Surrogate-model predictions

crystal, method, work of separation [J/m2]
PaAs(100) (Fm3̄m)/YbSi₂(112̄0) (P6/mmm) stack, ML-predicted r2SCAN+rVV10, 1.57
Ru₂Si(100) (Pnma)/Dy(0001) (P6₃/mmc) stack, ML-predicted r2SCAN+rVV10, 4.47
NbN(101̄0) (P6̄m2)/Hf₃Ge(100) (P4₂/n) stack, ML-predicted r2SCAN+rVV10, 3.81
I4/mmm Sr2ZnN2(110) on Fm-3m RbF(100), ML-predicted r2SCAN+rVV10, 0.41